glassy (In$_{2}$O$_{3}$)$_{0.267}$(Ga$_{2}$O$_{3}$)$_{0.215}$(SnO$_{2}$)$_{0.267}$(ZnO)$_{0.252}$ by ML-r2SCAN+rVV10 (remark: a learned potential made the glass) → modulus of elasticity 112 GPa
KRb4GePb3F15 [Cmme] by ML-r2SCAN → ΔH$_{f}$ -2.83 eV/atom
CuFrS$_{4}$Y$_{2}$ [Cmcm], pair of Cu_Fr and Fr_Cu antisite defects, charge: 0 by ML-r2SCAN+rVV10 → E$_{f}$ (close antisite pair) 3.28 eV
BiKTe$_{2}$ [R$\bar{3}$m], (10$\bar{1}$4) surface plane by ML-r2SCAN+rVV10 → VBM depth below vacuum 4.86 eV
melt-quenched amorphous Co$_{50}$Fe$_{15}$B$_{35}$ by ML-r2SCAN (remark: a learned potential made the glass; the modulus is about 15% above a fully relaxed glass's) → modulus of elasticity 214 GPa
Cu$_{2}$CdSnTe$_{4}$(101) (I$\bar{4}$2m) with a PtTe(0001) (R$\bar{3}$m) overlayer by ML-r2SCAN+rVV10 (remark: this method failed a lab check) → work per unit area to separate the interface into two free surfaces 0.38 J m⁻²
SrTiO$_{3}$(110) (Pm$\bar{3}$m) with a NbSe$_{2}$(0001) (P6$_{3}$/mmc) overlayer by ML-r2SCAN+rVV10 (remark: this method failed a lab check) → work per unit area to separate the interface into two free surfaces 0.35 J m⁻²
glassy Si$_{0.57}$Al$_{0.43}$O$_{0.93}$N$_{0.57}$ by ML-r2SCAN+rVV10 (remark: a learned potential made the glass) → density ρ 2.89 g cm⁻³
glassy Ga$_{28}$Se$_{36}$S$_{36}$ by ML-r2SCAN+rVV10 (remark: a learned potential made the glass) → E$_{form}$ -0.39 eV/atom
N$_{3}$TiY$_{2}$ [P$\bar{3}$m1], interstitial lithium atom by an ML model of the study of a defect (r2SCAN, against HSE06's band edges) (remark: further charges may be stable) → E$_{form}$ (mid-gap Fermi level, growth conditions favoring the defect) 1.48 eV
Na(110)/TiO$_{2}$(100) (rutile structure) stack by ML-r2SCAN+rVV10 (remark: this method failed a lab check) → reversible work per unit area to separate the interface into two free surfaces 1.05 J m⁻²
Na(110)/Sr-terminated SrZrO$_{3}$(101) (orthorhombic perovskite structure) stack by ML-r2SCAN+rVV10 with HSE06 band edges → barrier height Φ$_{Bn}$ 1.32 eV
PbCrPuO6 [P-31c] by ML-r2SCAN+rVV10 → effective hole mass 2.29 m_0
Ba$_{3}$GeO(010) (Pnma) with a LaZn(110) (Pm$\bar{3}$m) overlayer by ML-r2SCAN+rVV10 (remark: this method failed a lab check) → work per unit area to separate the interface into two free surfaces 1.08 J m⁻²
BCl$_{2}$O$_{3}$RbZn$_{2}$ [R32], interstitial hydrogen atom, at the chemical potential limit most favorable to the defect by ML-r2SCAN with HSE06 band edges (remark: further charges may be stable) → E$_{form}$ (E$_{F}$ at midgap) 1.36 eV
MnRh$_{6}$Ti$_{5}$ [P2/m] by ML-r2SCAN → compression modulus 197 GPa
C$_{18}$H$_{14}$BrClO$_{2}$ [P$\bar{1}$] by ML-r2SCAN+rVV10 → effective hole mass 9.2 m_0
CaO$_{9}$Ru$_{2}$Sr$_{3}$ [P2$_{1}$/c], (11$\bar{1}$) surface plane by ML-r2SCAN → VBM depth below vacuum 4.12 eV
In$_{3}$NbV$_{4}$ [I4/mmm], (114) surface plane by ML-r2SCAN → electron work function 4.44 eV
glassy Si$_{0.47}$B$_{0.31}$Sr$_{0.22}$O$_{0.779}$N$_{0.564}$ by ML-r2SCAN+rVV10 (remark: a learned potential made the glass) → E$_{form}$ -2.14 eV/atom
AuK$_{2}$ [Fm$\bar{3}$m] by ML-r2SCAN → ΔH$_{f}$ -0.12 eV/atom
Si$_{3}$N$_{4}$(10$\bar{1}$0) (P6$_{3}$/m) with an InS(100) (Pnnm) overlayer by ML-r2SCAN+rVV10 (remark: this method failed a lab check) → work per unit area to separate the interface into two free surfaces 1.06 J m⁻²
glassy Sb$_{18}$Se$_{63}$S$_{19}$ by ML-r2SCAN (remark: a learned potential made the glass) → ε(0) 13.7
P4/mmm CoPt(100) on P-62m CaAgAs(0001) by ML-r2SCAN+rVV10 with HSE06 band edges (remark: this method failed a lab check) → barrier height Φ$_{Bn}$ 0.21 eV
AgVZr$_{2}$ [P4/mmm] by ML-r2SCAN → ΔH$_{f}$ -0.01 eV/atom
amorphous O64Si36 at 2.539 g/cm³ by ML-r2SCAN+rVV10 (remark: a learned potential made the glass) → modulus of elasticity 108 GPa
MgO$_{2}$H$_{2}$(0001) (P$\bar{3}$m1) with an YCuO$_{2}$(11$\bar{2}$0) (P6$_{3}$/mmc) overlayer by ML-r2SCAN+rVV10 (remark: this method failed a lab check) → work per unit area to separate the interface into two free surfaces 0.88 J m⁻²
Pd(001)/Ta-terminated TaN(10$\bar{1}$1) (tungsten carbide structure) stack by ML-r2SCAN+rVV10 (remark: this method failed a lab check) → reversible work per unit area to separate the interface into two free surfaces 5.10 J m⁻²
Co$_{2}$O$_{5}$Ti [Pnma], oxygen self-interstitial by ML-HSE06 (remark: further charges may be stable) → (0/+1) level relative to the valence band maximum 1.11 eV
La5Ca2 [C2/m] by ML-r2SCAN → ω$_{p}$ 1.97 eV
interface of Ba$_{0.5}$Pb$_{0.5}$HfO$_{3}$ with CaHfO$_{3}$ grown on SrTiO$_{3}$(001) by an ML model of a dielectric-dependent hybrid + SOC (remark: this method failed a lab check) → conduction band step from Ba$_{0.5}$Pb$_{0.5}$HfO$_{3}$ to CaHfO$_{3}$ 2.03 eV
chalcopyrite-type BeP$_{2}$Si by ML-r2SCAN → direction-averaged coefficient of linear thermal expansion (CLTE) at 300 K 4.3 ppm/K